Within ML-r²SCAN, Ga2 Pd8 Sn1 (space group Immm, no. 71) is found to have an ω_p of 4.89 eV.